Li11TiSb5 in Cm, Li and Ti on each other's sites, charge: 0 by ML-r2SCAN+rVV10 => energy to exchange two nearby atoms 0.93 eV
CuLi₃Na₂O₄ in #12, Cu–Na antisite pair, charge: 0 by ML-r2SCAN => energy to exchange two nearby atoms 1.65 eV